Task: estimate the ML-r2SCAN+U result for monoclinic V2(TeO3)Cl2 [P2_1/m].
Answer: lead of parallel spins over the best other order -2 meV per magnetic atom

Task: estimate the ML-DFT (r2SCAN) result for tetragonal Pt2NiAl [P4/mmm].
Answer: hydrostatic bulk modulus 230 GPa

Q: What does ML-DFT (r2SCAN) give for orthorhombic Cr5Co6Ru [Cmmm]?
A: The lead of parallel spins over the best other order is 4 meV per magnetic atom.

Task: estimate the ML-DFT (r2SCAN) result for rhombohedral Y3PdO6 [R-3] (at T = 300 K).
Answer: lattice thermal conductivity 8 W/(m K)

Task: estimate the ML-DFT (r2SCAN) result for orthorhombic LiYGe3Te5 [Pmc2_1].
Answer: Young's modulus 49 GPa

Task: estimate the ML-DFT (r2SCAN) result for tetragonal Mg9Ag3P6IrRh17 [P4/mmm].
Answer: elastic constant (C66) 78 GPa

Task: estimate the ML-r2SCAN and HSE06 result for cubic MgMnRu4Se8 [F-43m].
Answer: largest longitudinal g 6 mV m/N

Task: estimate the ML-r2SCAN+U shifted to the HSE06 gap result for Ba3Fe2O6 [I4/mmm].
Answer: refractive index at 589 nm 2.2

Q: What does ML-DFT (r2SCAN) give for orthorhombic SrBeO2 [Pna2_1] (at T = 300 K)?
A: The frequency below which heat is carried (90%) is 307 cm-1.

Task: estimate the ML-r2SCAN+rVV10 result for monoclinic C12H16CaN12O16Rb2 [C2/m].
Answer: hole density of states mass 14 m_e

Task: estimate the ML-r2SCAN+rVV10 and r2SCAN result for BeInAlSe4 [I-4].
Answer: largest shear thickness coupling k2 1 %

Task: estimate the ML-r2SCAN+U and HSE06 result for monoclinic GaFe2Sn3F15 [P2_1/c].
Answer: strongest infrared line 453 cm-1

Q: What does ML-DFT (r2SCAN) give for hexagonal GdScAs [P6_3/mmc]?
A: The lowest plasmon is 15 eV.

Q: What does ML-DFT (r2SCAN) give for monoclinic Sc2NCl3 [C2/m] (at T = 300 K)?
A: The median speed (heat carriers) is 2.9 km/s.

Q: What does ML-DFT (r2SCAN) give for YFeSc [Imma]?
A: The interband ε2 (1.25 eV) is 26.

Q: What does ML-r2SCAN with HSE06 band edges give for the point defect As(Si) in monoclinic Cu2ZnSiTeS3 [Cm] (growth conditions giving the lowest defect formation energy) (remark: further charges may be stable)?
A: The formation energy with Fermi level at valence band top (charge +1) is 1.1 eV.

Q: What does ML-r2SCAN+rVV10 give for tetragonal Ba2AsH [P4/nmm]?
A: The distance to the next conduction band is 0.2 eV.

Q: What does ML-DFT (r2SCAN) give for rhombohedral YTm3S6 [R3]?
A: The universal anisotropy index is 0.15.

Q: What does ML-HSE06 with spin–orbit coupling give for the Hg0.625Zn0.375Se0.0625Te0.9375/CdS1−xTex (x = 0.625) heterojunction, (001) orientation, at the in-plane lattice constant of CdTe?
A: The estimated first layer's gap is 0.22 eV.

Q: What does ML-DFT (r2SCAN) give for orthorhombic Ta2InSbIr14W14 [Cmm2]?
A: The resistivity times mean free path along best axis is 11 ×10⁻¹⁶ Ω m².

Q: What does ML-DFT (r2SCAN) give for rhombohedral CsHf2(AsO4)3 [R-3c] (at T = 300 K)?
A: The lattice thermal conductivity in 100 nm grains is 1.3 W/(m K).

Task: estimate the ML-DFT (r2SCAN) result for hexagonal MgMnN [P6_3/mmc].
Answer: reflectance (550 nm) 42 %

Q: What does ML-r2SCAN+rVV10 give for non-crystalline Ti0.67Hf0.22Ta0.11Ox (remark: a learned potential made the glass)?
A: The mean coordination of the cations is 5.9.

Q: What does ML-r2SCAN with HSE06 band edges give for W on In's site in BeInSbTe [Cc] (in the growth that favours it most) (remark: further charges may be stable)?
A: The formation energy with Fermi level at valence band top (charge -1) is 4.0 eV.